Estimates for ideal, clean interfaces

{"formula": "indium phosphide (100)/germanium (110)", "xc": "ML-r2SCAN+rVV10", "interface separation energy [J m⁻²]": 2.1}
{"formula": "ThRh3 (110)/hafnium dihydride (112)", "xc": "ML-r2SCAN+rVV10", "interface separation energy [J m⁻²]": 3.99}
{"formula": "thorium (111)/tungsten diboride (0001)", "xc": "ML-r2SCAN+rVV10", "interface separation energy [J m⁻²]": 3.84}
{"formula": "Immm Nb3B4(001) on R-3 ScCl3(0001)", "xc": "ML-r2SCAN+rVV10", "remark": "this method failed a lab check: work of separation", "interface separation energy [J m⁻²]": 0.61}